Source of all values: a machine-learned model estimating the named method's output, not calculations or measurements. Some random noise has been added.

Applied to the complex formed when one Pd atom in an interstitial position joins the dopant-decorated vacancy GaV in silicon (remark: all defects neutral), ML-predicted HSE06 gives the incremental interstitial binding energy as 3.8 eV.
This section concerns silicon containing the La_Si substitutional defect and a single Sr atom replacing Si as nearest neighbours, whose binding energy (separated minus paired, all defects neutral) in ML-predicted HSE06 is about 2.2 eV.
In this work, the pairwise binding energy for a complex of interstitial W and a single Sn atom replacing Ge at nearest-neighbour separation in SiGe, ordered as zinc blende (the real alloy is random) (remark: all defects neutral) at the ML-predicted HSE06 level is about 0.4 eV.
At the ML-predicted HSE06 level, the full dissociation energy (cost of separating the cluster into a vacancy and individual dopants, all neutral) for the P2Mg2V cluster in germanium is 5.11 eV.
As for the 1NN complex of the Cu_Ge substitutional defect with substitutional Al in Ge (Fd-3m), the neutral-state binding energy with ML-predicted HSE06 comes out at about 0.21 eV.
The ML-predicted HSE06 result for the total binding energy of a cluster of three Te and one Zn substituted next to a vacancy in silicon (remark: all defects neutral) is 10.43 eV.
With exchange and correlation described by ML-predicted HSE06, the pair dissociation energy (energy needed to split the neutral pair into isolated neutral defects) for Si (Fd-3m) containing the Fe_Si substitutional defect and a vacant lattice site as nearest neighbours is 2.2 eV.
ML-predicted HSE06 pair binding energy (neutral charge states, negative if unbound) for the 1NN complex of one Nb atom in an interstitial position with the Mg_Ge substitutional defect in SiGe, ordered as zinc blende (the real alloy is random): 2.39 eV.
Using ML-predicted HSE06, we find that the trap binding energy (last interstitial only, all species neutral, positive if trapped) for silicon containing interstitial Fe attached to the vacancy-centred Al2V cluster is about 3.0 eV.
In ML-predicted HSE06, the interstitial trapping energy associated with the Cr interstitial attached to a vacancy with three Sb on neighbouring lattice sites in Si (Fd-3m) (remark: all defects neutral) is 1.9 eV.
Method: ML-predicted HSE06; property: interstitial trapping energy (energy before capture minus energy after, neutral charge states throughout); structure: a single Cr interstitial trapped by a vacancy whose nearest neighbours include two Zn in silicon; value: about 2.2 eV.
